Within ML-r2SCAN+rVV10, InBr3 in bilayer form (remark: this method failed a lab check) is found to have a work of separation of 0.176 J/m².
Within ML-r2SCAN+rVV10, HfCl2 in bilayer form (remark: this method failed a lab check) is found to have a work of separation of 0.256 J/m².
Within ML-r2SCAN+rVV10, V2S in bilayer form (remark: this method failed a lab check) is found to have a work of separation of 0.518 J/m².
MnAs2Se4 in bilayer form was studied in ML-r2SCAN+rVV10 (remark: this method failed a lab check), where its work of separation equals 0.307 J/m².